# Predictions of a model fitted to DFT for materials that may not exist (not calculations)

[ML-hybrid DFT (HSE06)] (116)-oriented LiIn₂PS₂ surface in I-4m2, from the bulk band edges: ionization energy = 6.15 eV
[ML-hybrid DFT (HSE06)] (01-1)-oriented strontium disulfate surface in P-1, from the bulk band edges: ionization energy = 9.60 eV